Estimates for ideal, clean interfaces

Calculations on a film of Sc₃InN(111) on KCl(110) with ML-predicted r2SCAN+rVV10 (remark: this method failed a lab check: work of separation) yield a work of separation of 0.82 J/m².
Calculations on a film of Ir₂Si(010) on MgSe(100) with ML-predicted r2SCAN+rVV10 (remark: this method failed a lab check: work of separation) yield a work of separation of 1.07 J/m².
With ML-predicted r2SCAN+rVV10, we obtain for Cmcm SrSn(010) on P42/mnm MoO2(101) a work of separation of 1.77 J/m².
With ML-predicted r2SCAN+rVV10, we obtain for P4/mmm MnGa(001) on Pm-3m HoTl(100) a work of separation of 2.87 J/m².